ZrTm2Hf4 (102) surface (space group Pnma) by an ML model of the study of adsorption in HSE06+D4 (starting from r2SCAN's structures) → HSE06+D4 adsorption energy of sulfur -3.88 eV
Ni2AlRu3 (111) surface (space group Pn-3m) by an ML model of the study of adsorption in HSE06+D4 (starting from r2SCAN's structures) → HSE06+D4 adsorption energy of nitrogen -0.96 eV
Cd15PdO8Te8 (space group C2), (001) surface by ML-RPBE → H adsorption energy (RPBE) -0.33 eV
Ti2N (310) surface (space group Cmce) by ML-RPBE → H adsorption energy (RPBE) -1.07 eV
Zr6Al4Zn3Pd2 (space group P4/m), (112) surface by an ML model of the study of adsorption in HSE06 (starting from r2SCAN's structures) → HSE06 ΔE_ads(H) -1.19 eV
Zn2Ti2O5 (11-2) surface (space group C2/m) by an ML model of the study of adsorption in HSE06+D4 (starting from r2SCAN's structures) → adsorption energy E_ads of COOH calculated using HSE06 with the D4 dispersion correction -1.18 eV
Hf2TcCo (211) surface (space group Fm-3m) by ML-RPBE → H adsorption energy (RPBE) -0.86 eV
V3Re (space group Cmmm), (001) surface by an ML model of the study of adsorption in HSE06 (starting from r2SCAN's structures) → CO adsorption energy (HSE06) -3.07 eV